Estimates, from a fitted model

Columns: ML-estimated band gap [electron-volts]; ML-estimated incompressibility [gigapascals]
Mn0.2Mg0.8CdTe2 is 2.22 38.2
GdAl2IO4 is 4.57 90
CdAl0.92Sc0.08SiO4F is 5.67 135
tetragonal BaLi2SiS4 (space group I-42m) is 4.23 45.5
Y2RbNaS4 is 3.88 47.8
Rb2ZnGe3S8 is 3.23 23.3
Y0.2H0.8Si1.67 is 1.12 59
HgZn3Sm2Cs2Te8 is 1.57 22.1
BaMg1.8Zn0.2N2 is 2.25 82
SrSi2GeO6 is 4.93 76
hexagonal Pb0.16Cd0.84I2 (space group P63mc) is 2.88 16.9
GaBS3 (space group Pna21) is 3.28 39.6
K2.2Cs0.8GeSe3 is 2.52 17.5
Bi2BeS4 is 1.36 35.8
LiAs4BrO6 is 3.79 28.4
In3AsSe3 is 1.25 31.5